Per our discussion, Mo3Sb3.9Te3.1 has an ML-estimated elastic constant C12 of 63 gigapascals.
Per our discussion, NaCdF3 has an ML-estimated elastic constant C12 of 64 gigapascals.
Per our discussion, Cr0.43Co1.57 has an ML-estimated elastic constant C12 of 141 gigapascals.
Per our discussion, GePt3 has an ML-estimated elastic constant C12 of 173 gigapascals.
Per our discussion, Ge3B5 has an ML-estimated elastic constant C12 of 66 gigapascals.